Approximate values: calculated results with some random noise added.

Approximate r2SCAN meta-GGA ΔE_seg (deepest site) for Te in Ta at 600 K: about -0.7 eV.
Modelling the Y–vacancy pair moving on the Al sublattice in aluminum(III) oxide (Al2O3) (R-3c, corundum, 3- charge state) with approximate r2SCAN meta-GGA, one finds that the energy barrier for three-dimensional migration is about 2.61 eV.
Density functional theory with approximate HSE06 + spin-orbit coupling puts the ΔE_c (MgSe0.8125Te0.1875 relative to InP) for the InP/MgSeTe (18.75% Te) heterojunction, coherently strained to (110)-oriented InP (remark: this method failed a lab check: barrier for electrons) at about 0.9 eV.
In the approximate HSE06 hybrid DFT description of the In-Li pair (In(Ga)–Li(i)) in gallium mononitride (GaN), the binding energy of the complex (isolated defects minus complex) for neutral pair from neutral constituents is 0.09 eV.
With exchange and correlation described by approximate HSE06 + spin-orbit coupling, the dopant segregation energy referenced to the bulk for In for Si in the film (site 1, with 2 Mo and 2 Si as neighbours) at a contact of amorphous Mo0.33Si0.67 on Si, sample 3 is about -2.2 eV.
For reference, the approximate HSE06 hybrid DFT trap depth E_c − E_t (+7/+5) for the C-N pair (C(O)–N(O)) in monoclinic zirconium(IV) oxide (P21/c) (remark: C_O–N_O(+7) may not be converged; a level of C_O–N_O may be missing) is 4.6 eV.
We consider orthorhombic HfSi2(010)/tetragonal BaSrTi2O6(110) [perovskite (100)] (remark: this method failed a lab check: a barrier's change between two metals on one substrate), for which the approximate r2SCAN+rVV10 with HSE06 band edges hole barrier height is about 3.6 eV.
Note that the approximate HSE06 hybrid DFT binding energy of the complex (isolated defects minus complex) for P(Si)^• + V(C)^× + e⁻ ⇌ (P(Si)-V(C))^× for the P-vacancy pair (P(Si)–V(C)) in β-carborundum is 1.08 eV.
We report the approximate PBE0 trap level E_t − E_v (+1/0) for the W-vacancy pair (W(Hf)–V(Zr)) in ordered Hf0.5Zr0.5O2 (Pc, ordered alloy structure) (remark: the host may rearrange around W_Hf–v_Zr(+1); a level of W_Hf–v_Zr may be missing) as about 1.76 eV.
The short answer is that the approximate PBE0 trap level E_t − E_v (+3/+1) for a vacancy of O next to interstitial H in HfZrO4 (Pc, an ordered alloy) (remark: the atom fills the vacancy) is about 2.9 eV.
Evaluating the ΔE_v (KTaO3 relative to PbTiO3) for the KTaO3/PbTiO3 heterojunction, coherently strained to (001)-oriented KTaO3 with approximate dielectric-dependent hybrid + spin-orbit coupling gives about -1.08 eV.
The electron barrier height for a ScFe2/GaN(000-1) Schottky contact (remark: this method failed its lab check), according to approximate r2SCAN with HSE06 band edges, is about 0.7 eV.
The entry for Sb substituting for Ge in plane 5 (site 3, 2 Ge and 2 Si neighbors) at the a-Ti0.50(Si,Ge)0.50/Si0.5Ge0.5 interface, sample 2 records the approximate r2SCAN (VASP, relaxed, spin orbit: False) electron Schottky barrier shift Δφ_Bn as -0.72 eV.
Turning to S on As's site next to S on As's site in zinc-blende GaAs (F-43m), the approximate r2SCAN meta-GGA lowest energy found at a separation of 5.67 Å relative to the nearest-neighbor pair (charge state +2) amounts to about -0.2 eV.
